Source of all values: a machine-learned model estimating the named method's output, not calculations or measurements. Some random noise has been added.

Next is Ni(111)/rutile-type RuO2(110) with 0.60 ML of H between film and substrate (remark: not checked against measurements), where ML-predicted r2SCAN puts the separation energy per unit area (after relaxation, impurity kept on the side that minimizes the energy) at 0.9 J/m2.
The ML-predicted r2SCAN prediction for the relaxed separation work (lower of the values for leaving the impurity on the film or on the substrate) of an interface holding 2/3 ML of O between Ir(111) and HfO2(111) (baddeleyite structure) (remark: not checked against measurements) is 0.1 J/m².
Within the ML-predicted r2SCAN approximation, the relaxed interfacial work of separation for NiAl(110)/rock salt-type TaN(110) with 6.1e14 C atoms per square centimetre between film and substrate (remark: not checked against measurements) takes the value 2.96 J/m².
In the ML-predicted r2SCAN description of a layer of Pd(111) on a substrate of rutile-type RuO2(110) with 7.7 H atoms per square nanometre sandwiched between them (remark: not checked against measurements), the relaxed work of separation (impurity left on the energetically preferred surface) is 0.94 J/m2.
The relaxed separation work (lower of the values for leaving the impurity on the film or on the substrate) that ML-predicted r2SCAN+rVV10 assigns to W(110) on Si-ended 312 MAX-type Ti3SiC2(0001) with an amount of S equivalent to 2/3 ML where the two meet (remark: this method has passed no lab check, and failed one on pairs that react) is about 0.3 J/m².
Note on the Pb(001)-on-anti-rutile-type Ti2N(111) interface carrying 6.2 atoms/nm² of F (remark: not checked against measurements): work of separation after relaxation with ML-predicted r2SCAN is about 0.1 J/m2.
The ML-predicted r2SCAN value of the work of separation (relaxed, with the impurity staying on whichever surface gives the lower energy) for the Cu(111)/MoSi-ended Mo3Si(001) (A15 structure) stack with H impurities at 6.3e14 cm⁻² between the layers (remark: not checked against measurements) is 2.4 J/m2.
We report the ML-predicted r2SCAN+rVV10 interfacial work of separation (both surfaces relaxed, impurity retained by the one that binds it more strongly) for the V(110)/orthorhombic perovskite-type LaInO3(100) interface after the addition of B at 1/2 monolayer coverage (remark: this method failed a lab check: a work of adhesion's change between two substrates) as 2.48 J/m².
For Ga2O3(100) (β-gallia structure) covered first with 1/3 ML of Cl and then with W(110) (remark: not checked against measurements), ML-predicted r2SCAN gives the work of separation after relaxation as 0.2 J/m2.
Note on a layer of Sb(0001) on a substrate of Re-ended rhenium diboride-type ReB2(0001) with F at a dose of 4.3e14 cm^-2 sandwiched between them (remark: not checked against measurements): relaxed work of adhesion with ML-predicted r2SCAN is 1.3 J/m².
